crystal  symmetry  case  functional  result
tetragonal Mo1 O6 Pb1 Zr1  No. 102  -  ML-r2SCAN  average phonon frequency 325 1/cm
RbZnAs  P4/nmm  -  ML-r2SCAN+rVV10  in-plane electron effective mass m*ab 0.153 m_e
monoclinic Ga1 Mo2 Rh2 Ru3  No. 14  -  ML-r2SCAN  absolute DOS spin polarization at EF 2.4 %
YO2  C2/m  -  ML-r2SCAN  phonon contribution to the Helmholtz free energy (T = 50 K) 64.1 meV/atom
tetragonal O24 P6 Pd1 Sb3  No. 82  at T = 300 K  ML-r2SCAN  κL along c 1.72 W/m·K
Cd3InB  Pm-3m  -  ML-r2SCAN  reflectivity for light of wavelength 450 nm 72.3 %
Ag2SiAs2  I-42d  -  ML-r2SCAN  elastic anisotropy index Aᵁ 0.45
hexagonal Al5 Ba4  No. 194  -  ML-r2SCAN  ρλ product along the least favorable axis 48.2 ×10⁻¹⁶ Ω m²